* ZrPd₃/ZnTe(001) metal-semiconductor junction: ML-r²SCAN with HSE06 band edges (remark: this method failed a lab check) electron barrier height 1.21 eV
* Zr₃In/AlP(001) metal-semiconductor junction: ML-r²SCAN with HSE06 band edges (remark: this method failed a lab check) electron barrier height 0.38 eV